Approximate values: calculated results with some random noise added.

For the 3D migration energy barrier E_m for diffusion of the La_{Al}-Va_{Al} complex in corundum alumina (q = -3) (remark: The lowest form has the vacancy as far from the guest as the definition allows, so they may repel, and be kept together only by the definition), the approximate HSE06 value is about 2.4 eV.
Q: What is the approximate r2SCAN 3D migration energy barrier E_m for Pd migration by the interstitial mechanism in Si (Fd-3m, diamond-cubic, charge 0)? A: about 0.5 eV.
Entry for interstitial Br diffusion in hexagonal lanthanum oxide (q = -1): approximate r2SCAN migration energy in the (0 0 1) plane = 0.73 eV.
When interstitial H diffusion in diamond-cubic germanium (q = +1) is treated with approximate r2SCAN, the 3D migration energy barrier E_m is 0.53 eV.
Checked the approximate HSE06 E_m along [1 0 1] for interstitial W diffusion in monoclinic hafnium oxide (q = +2) (remark: The program warned of excitonic_instability at the lowest form or on the highest hop, so an electronic state may not be the lowest; At the highest saddle the closed shell isn't the lowest electronic state; If the spin changes on the way, to 2 unpaired electrons, the barrier in r2SCAN could be as low as 2.65 eV; If the spin changes on the way, to 2 unpaired electrons, the barrier in HSE06 could be as low as 2.78 eV) and got about 3.20 eV.
What does approximate HSE06 give for the E_m along [0 1 0] of interstitial Si diffusion in ordered crystalline IGZO (q = +4) (remark: In r2SCAN a form with the displaced host atom further from the guest, or the host further rearranged, lies up to 0.4 eV below the lowest compact form)? about 1.62 eV.
The approximate r2SCAN functional places the 3D migration energy barrier E_m for diffusion of the Ga_{Ag}-Va_{Ag} complex in fcc silver at about 0.9 eV.
Density functional theory with approximate r2SCAN puts the E_m along [0 1 0] for diffusion of the C_{O}-Va_{O} complex in monoclinic hafnium oxide (q = 0) at about 3.48 eV.
When diffusion of the Cu_{Ti}-Va_{Ti} complex in rocksalt titanium nitride is treated with approximate r2SCAN, the 3D migration energy barrier E_m is about 3.18 eV.
As for interstitial Ga diffusion in rhombohedral yttrium oxyfluoride (q = +1), the migration energy in the (0 0 1) plane with approximate HSE06 comes out at 1.84 eV.
Question: For interstitial Br diffusion in wurtzite gallium nitride (q = +1) (remark: In r2SCAN a form with the displaced host atom further from the guest, or the host further rearranged, lies up to 0.2 eV below the lowest compact form), what is the migration energy in the (0 0 1) plane in approximate r2SCAN? Answer: 1.61 eV.
We consider interstitial H diffusion in 3C-silicon carbide (q = +1), for which the approximate HSE06 3D migration energy barrier E_m is 1.11 eV.
For As migration by the vacancy mechanism in Si (Fd-3m, diamond-cubic, on Si's site, paired with a vacancy of Si, charge 0, unpaired electrons: 1), the 3D migration energy barrier E_m expected from approximate r2SCAN is 1.7 eV.
Density functional theory with approximate r2SCAN puts the migration energy in the (1 0 0) plane for interstitial Si diffusion in monoclinic zirconia (q = +4) at about 1.74 eV.
